Estimated by a model fitted to DFT

According to ML-predicted r²SCAN+rVV10, I4/m Nb5Se4(110) on Pm-3m PrCd(100) has a work of separation of 1.75 J/m².
According to ML-predicted r²SCAN+rVV10, CuAlO<sub>2</sub>(01-12) [R-3m] covered by SrBi<sub>2</sub>O<sub>4</sub>(100) [C2/m] has a work of separation of 0.63 J/m².
At the ML-predicted r²SCAN+rVV10 level, CuSbS<sub>2</sub>(100) [Pnma] covered by Te(10-10) [P3<sub>1</sub>21] shows a work of separation of 0.28 J/m².
At the ML-predicted r²SCAN+rVV10 level, Im-3m Cr(100) on I4/mcm Hf2Ge(112) shows a work of separation of 2.86 J/m².
At the ML-predicted r²SCAN+rVV10 level, Ta<sub>2</sub>C(01-11) [P-3m1] covered by V<sub>6</sub>Si<sub>5</sub>(010) [Ibam] shows a work of separation of 4.17 J/m².
At the ML-predicted r²SCAN+rVV10 level, R-3 Mo3Te4(10-11) on Pnma Sr2Ge(100) (remark: this method failed a lab check: work of separation) shows a work of separation of 1.29 J/m².
At the ML-predicted r²SCAN+rVV10 level, Ta<sub>2</sub>B(211) [I4/mcm] covered by Ti<sub>3</sub>Ge(110) [I-4] shows a work of separation of 4.1 J/m².
At the ML-predicted r²SCAN+rVV10 level, Li<sub>3</sub>N(10-10) [P6/mmm] covered by CsN<sub>3</sub>(110) [I4/mcm] shows a work of separation of 0.32 J/m².
At the ML-predicted r²SCAN+rVV10 level, LaMg(100) [Pm-3m] covered by YCo<sub>5</sub>(10-10) [P6/mmm] shows a work of separation of 3.44 J/m².
At the ML-predicted r²SCAN+rVV10 level, Tm(0001) [P6<sub>3</sub>/mmc] covered by W(110) [Im-3m] shows a work of separation of 3.71 J/m².
At the ML-predicted r²SCAN+rVV10 level, AcH<sub>2</sub>(111) [Fm-3m] covered by MoGe<sub>2</sub>(001) [Pnma] shows a work of separation of 2.12 J/m².
According to ML-predicted r²SCAN+rVV10, Pt<sub>3</sub>Sn(111) on anti-anatase-type Mo<sub>2</sub>N(101) (remark: this method has passed no lab check, and failed one on pairs that react) has a work of separation of 3.12 J/m².